Ga4SmLaAs2N8 in P2_1, no. 4, Zr(La) by ML-r2SCAN with HSE06 band edges (remark: further charges may be stable; 4f levels left out) => transition level above valence band (+1/0) 2.5 eV
fcc Cu, dilute Ir solute by ML-r²SCAN => heat of solution from its element 0.3 eV
Cu2LiNa3O14F4 in P-1, no. 2 by ML-r2SCAN and HSE06 => static permittivity 6.2
AgInO2 (01-12) with an AuSn4 (010) overlayer by ML-r2SCAN+rVV10 (remark: this method failed a lab check) => work of separation 0.9 J/m²